Neural-network predictions for real and hypothetical materials (not calculations)

| compound | symmetry | theory | ionic contribution to the dielectric constant |
|---|---|---|---|
| Ca3 Ga1 K3 P4 | P63mc | ML-r²SCAN and r²SCAN+rVV10 | 6.1 |
| Ba2GeSi2O7 | P-421m | ML-r²SCAN+U and HSE06 | 6.6 |
| Mg3Al2CoH8Br5 | C2/m | ML-r2SCAN meta-GGA | 3.58 |
| Ga1 O3 Rh1 | Pm-3m | ML-r2SCAN meta-GGA | 9.0 |
| NaSrSbS3 | P21/c | ML-r²SCAN and r²SCAN+rVV10 | 5.8 |
| B3 K1 O5 | P212121 | ML-r2SCAN meta-GGA | 2.93 |
| Hg1 Mg3 Mo1 S6 | R3m | ML-r2SCAN meta-GGA | 3.89 |
| Cr1 F6 Mg1 Na1 | P21/c | ML-r²SCAN+U and HSE06 | 3.45 |
| As7 Cs8 P1 | P21/c | ML-r2SCAN meta-GGA | 3.94 |
| F3 Li1 Mg1 | Pnma | ML-r2SCAN meta-GGA | 5.7 |
| Fe1 Li1 N1 | P4/nmm | ML-r²SCAN and PBEsol+U | 4.9 |
| Co1 Cu1 O4 P1 S1 | P1 | ML-r2SCAN meta-GGA | 4.56 |
| Al2 Ca1 S4 | Cccm | ML-r2SCAN meta-GGA | 5.0 |
| Ge2 O25 Sc10 Ti3 | P3221 | ML-r2SCAN meta-GGA | 20.0 |
| Ba3 Ni1 O5 Sr1 | P4/nmm | ML-r²SCAN+U and HSE06 | 27.2 |
| Ca3 Li1 O6 Ta1 | R-3c | ML-r²SCAN and HSE06 | 18.6 |